Estimated by a model fitted to DFT

crystal, method, remark, ideal work of separation [J m⁻²]
Fm-3m Co(100) on Pm-3m TiRu(110), ML-predicted r²SCAN+rVV10, -, 5.07
CoAl(110) on an Y₂Si₂O₇(111) substrate, ML-predicted r²SCAN+rVV10, this method failed a lab check: a work of adhesion's change between two substrates, 0.99
AgMg(110) on NbSi2(0001) (C40 structure), ML-predicted r²SCAN+rVV10, "this method has passed no lab check, and failed one on pairs that react", 2.29
Pd(111) on a Mo-terminated Mo₃Si(001) substrate, ML-predicted r²SCAN+rVV10, "this method has passed no lab check, and failed one on pairs that react", 4.15
tetragonal TiAlN₂(001) [rock salt (100)]/tetragonal NbAs(103) interface, ML-predicted r²SCAN+rVV10, -, 2.14
Na(110) on a Ti₂N(111) substrate, ML-predicted r²SCAN+rVV10, "this method has passed no lab check, and failed one on pairs that react", 0.98
Pm-3m YbPd(111) on Fddd TiSi2(001), ML-predicted r²SCAN+rVV10, -, 3.13
rhombohedral LiPb(101̄1)/cubic Ir(111) interface, ML-predicted r²SCAN+rVV10, -, 2.82
SnSe(111) [Cmcm]/orthorhombic InS(010) interface, ML-predicted r²SCAN+rVV10, -, 0.96
tetragonal NbTe₄(110)/cubic CsH(100) interface, ML-predicted r²SCAN+rVV10, this method failed a lab check: work of separation, 0.21
tetragonal FeNi(101)/orthorhombic CoAsS(100) interface, ML-predicted r²SCAN+rVV10, this method failed a lab check: work of separation, 2.36
Ta(110) on a VB(101) substrate, ML-predicted r²SCAN+rVV10, "this method has passed no lab check, and failed one on pairs that react", 5.08